Surrogate-model predictions

1. Sb(0001) on top of ζ-Fe2N-type Mo2C(110): ML-estimated r2SCAN+rVV10 (remark: this method has passed no lab check, and failed one on pairs that react) work of separation 2.25 J/m²
2. YRh2(111)/YMg(110) junction: ML-estimated r2SCAN+rVV10 work of separation 2.89 J/m²
3. Ba(110) on Mo-ended MoB2(0001) (rhombohedral MoB2 structure): ML-estimated r2SCAN+rVV10 (remark: this method has passed no lab check, and failed one on pairs that react) work of separation 1.99 J/m²
4. P63mc ZnO(10-10) on Fm-3m NaH(100): ML-estimated r2SCAN+rVV10 work of separation 1.09 J/m²
5. Cmcm TiSi2(021) on Pnma Ni2Ge(001): ML-estimated r2SCAN+rVV10 work of separation 3.85 J/m²
6. P3112 V6C5(0001) on P63/mmc V2AlC(0001): ML-estimated r2SCAN+rVV10 work of separation 7.05 J/m²
7. InP(100)/CuInO2(11-20) junction: ML-estimated r2SCAN+rVV10 work of separation 1.24 J/m²
8. NbAs(001)/Nb3Sn(110) junction: ML-estimated r2SCAN+rVV10 work of separation 4.72 J/m²
9. NbSe2(0001)/cubic HfO2(111) junction: ML-estimated r2SCAN+rVV10 (remark: this method failed a lab check: work of separation) work of separation 0.53 J/m²
10. Ni3Sn4(20-1)/MgCl2(0001) junction: ML-estimated r2SCAN+rVV10 (remark: this method failed a lab check: work of separation) work of separation 0.24 J/m²
11. P4/mmm PdHg(110) on P63/mmc LaSeF(0001): ML-estimated r2SCAN+rVV10 (remark: this method failed a lab check: work of separation) work of separation 0.95 J/m²
12. CuAu3(100)/YbIn(100) junction: ML-estimated r2SCAN+rVV10 work of separation 2.89 J/m²
13. CoSn(20-21)/ScB2(0001) junction: ML-estimated r2SCAN+rVV10 work of separation 3.55 J/m²
14. Os(0001)/LaRu2(111) junction: ML-estimated r2SCAN+rVV10 work of separation 3.54 J/m²
15. Fddd TiGe2(001) on Fm-3m Al(111): ML-estimated r2SCAN+rVV10 work of separation 2.52 J/m²
16. ScRh3(100)/TlBiTe2(0001) junction: ML-estimated r2SCAN+rVV10 (remark: this method failed a lab check: work of separation) work of separation 1.75 J/m²
17. YH2(111)/NbSb2(10-1) junction: ML-estimated r2SCAN+rVV10 work of separation 1.54 J/m²
18. Mo3Ga(110)/TaN(10-10) [P-6m2] junction: ML-estimated r2SCAN+rVV10 work of separation 3.33 J/m²
19. Fm-3m GeTe(111) on P63/mmc GaS(0001): ML-estimated r2SCAN+rVV10 work of separation 0.22 J/m²
20. FeNi(100)/CuGaS2(110) junction: ML-estimated r2SCAN+rVV10 (remark: this method failed a lab check: work of separation) work of separation 1.96 J/m²
21. cubic ZnS(110)/MgF2(110) junction: ML-estimated r2SCAN+rVV10 work of separation 0.3 J/m²
22. HoHg(110)/BaZrO3(110) junction: ML-estimated r2SCAN+rVV10 (remark: this method failed a lab check: work of separation) work of separation 1.65 J/m²
23. rhombohedral InSe(0001)/GaS(0001) junction: ML-estimated r2SCAN+rVV10 work of separation 0.2 J/m²
24. Sr(001) on top of B-terminated aluminium diboride-type TaB2(0001): ML-estimated r2SCAN+rVV10 (remark: this method has passed no lab check, and failed one on pairs that react) work of separation 2.36 J/m²